# Output of a DFT surrogate for possibly hypothetical materials

According to ML-DFT-r2SCAN, a-Ta<sub>23.7</sub>Ba<sub>4.3</sub>Hf<sub>2.8</sub>O<sub>69.2</sub> (remark: a learned potential made the glass) has a dielectric constant κ (static) of 17.9. At the ML-DFT-r2SCAN level, a-La<sub>15</sub>Ta<sub>10.9</sub>Si<sub>8.2</sub>O<sub>66</sub> (remark: a learned potential made the glass) shows a dielectric constant κ (static) of 17.0. At the ML-DFT-r2SCAN level, a-Ti<sub>17.7</sub>Al<sub>16.2</sub>Zr<sub>2.2</sub>O<sub>64</sub> (remark: a learned potential made the glass) shows a dielectric constant κ (static) of 18.4. At the ML-DFT-r2SCAN level, a-P<sub>20</sub>Zr<sub>5.9</sub>Al<sub>4.9</sub>O<sub>69.2</sub> (remark: a learned potential made the glass) shows a dielectric constant κ (static) of 6.38. At the ML-DFT-r2SCAN level, amorphous germanium-arsenic-selenium (31 at.% Ge, 46 at.% As and 23 at.% Se) (remark: a learned potential made the glass) shows a dielectric constant κ (static) of 17.1. At the ML-DFT-r2SCAN level, a-In<sub>17</sub>Ga<sub>15.8</sub>Zn<sub>7.5</sub>Al<sub>1.2</sub>O<sub>58.5</sub> (remark: a learned potential made the glass) shows a dielectric constant κ (static) of 13.7. According to ML-DFT-r2SCAN, amorphous Ca53La30Sr17 oxide (remark: a learned potential made the glass) has a dielectric constant κ (static) of 17.4. At the ML-DFT-r2SCAN level, amorphous Al36Se30Sn22Ga12 oxide (remark: a learned potential made the glass) shows a dielectric constant κ (static) of 9.8. At the ML-DFT-r2SCAN level, amorphous Al88Si7B5 oxynitride with 44% N (remark: a learned potential made the glass) shows a dielectric constant κ (static) of 9.0. At the ML-DFT-r2SCAN level, amorphous Se42W33Ge25 oxide (remark: a learned potential made the glass) shows a dielectric constant κ (static) of 9.5. At the ML-DFT-r2SCAN level, amorphous germanium-silicon (86 at.% Ge and 14 at.% Si) (remark: a learned potential made the glass) shows a dielectric constant κ (static) of 21.1. At the ML-DFT-r2SCAN level, amorphous hafnium-germanium-tellurium (21 at.% Hf, 29 at.% Ge and 50 at.% Te) (remark: a learned potential made the glass) shows a dielectric constant κ (static) of 22.9. At the ML-DFT-r2SCAN level, a-Si<sub>27.9</sub>In<sub>3.8</sub>Al<sub>2.8</sub>O<sub>65.6</sub> (remark: a learned potential made the glass) shows a dielectric constant κ (static) of 4.84. At the ML-DFT-r2SCAN level, amorphous Ta64Zr21Ti15 oxide (remark: a learned potential made the glass) shows a dielectric constant κ (static) of 20.8. According to ML-DFT-r2SCAN, a-Si<sub>21.6</sub>Mg<sub>13.4</sub>K<sub>2.4</sub>La<sub>2</sub>O<sub>60.7</sub> (remark: a learned potential made the glass) has a dielectric constant κ (static) of 7.11. At the ML-DFT-r2SCAN level, a-B<sub>19.8</sub>Nb<sub>11.7</sub>Bi<sub>3.9</sub>O<sub>64.7</sub> (remark: a learned potential made the glass) shows a dielectric constant κ (static) of 11.4.